Approximate values from a learned model.

When amorphous Y36Ge31Cu18B15 oxynitride with 32% N is calculated with ML-r2SCAN with HSE06's shift (remark: a learned potential made the glass; this method failed a lab check), the predicted optical band gap E$_g$ from the Tauc plot is 3.63 eV.
We ran ML-r²SCAN on Ni at infinite dilution in palladium (Pd) [Fm$\bar{3}$m, no. 225] and found that its solution energy E$_{sol}$ (elemental solute reference) is 0.03 eV.
We ran ML-r2SCAN+rVV10 with HSE06 band edges on Sn(100) in contact with α-silicon nitride-structured Si$_3$N$_4$(0001) and found that its electron injection barrier is 4.04 eV.
We ran ML-r²SCAN on the (311) facet of Co$_3$Mn$_2$TiB$_3$ [Pmma, no. 51] and found that its work function Φ is 4.53 eV.